Rough figures, taken from calculations and perturbed at random.

For reference, the approximate r2SCAN+rVV10 with HSE06 band edges conduction offset (film less substrate) for orthorhombic SrGd2O4(001) covered by rhombohedral InSe(0001) (remark: 4f levels left out) is about -3.7 eV.
We consider Pbca ZnSb(100) on P-4m2 Ga2AsP(001) [zincblende (100)], for which the approximate r2SCAN+rVV10 with HSE06 band edges conduction offset (film less substrate) is -0.19 eV.
With approximate r2SCAN+rVV10 with HSE06 band edges, the conduction offset (film less substrate) for tetragonal ZnF2(110) covered by SiC(110) (F-43m) is -0.66 eV.
Approximate r2SCAN+rVV10 with HSE06 band edges predicts the conduction offset (film less substrate) for cubic CdTe(110) covered by cubic BP(110) to be 0.2 eV.
Entry for cubic PbSe(100) covered by orthorhombic Ag2BaSnS4(001): approximate r2SCAN+rVV10 with HSE06 band edges conduction offset (film less substrate) = 1.27 eV.
Result for Cmc21 Bi2GeO5(100) on P31c Si3N4(10-10), approximate r2SCAN+rVV10 with HSE06 band edges level, conduction offset (film less substrate): about -3.6 eV.
The approximate r2SCAN+rVV10 with HSE06 band edges result for the conduction offset (film less substrate) of tetragonal TeO2(100) covered by cubic GaAs(111)B is about -1.0 eV.
Note on SnSe(010) (Cmcm) covered by tetragonal NiF2(100): conduction offset (film less substrate) with approximate r2SCAN+rVV10 with HSE06 band edges is 1.2 eV.
